Crystal; Space group; Case; Method; Result
BeRh2Se2Te2; C2/m, monoclinic; T = 300 K; ML-DFT (r2SCAN); median speed (heat carriers) 2.19 km/s
Ag2ZnSiSe2S2; C2; -; ML-DFT (r2SCAN); largest longitudinal g 75 mV m/N
In3Ir4MgSr2; P-4m2, tetragonal; -; ML-DFT (r2SCAN); states at the Fermi level 0.381 per eV per atom
H9K21Mg2O31Te7; Cmcm, orthorhombic; -; ML-r2SCAN+rVV10; distance to the next conduction band 0.08 eV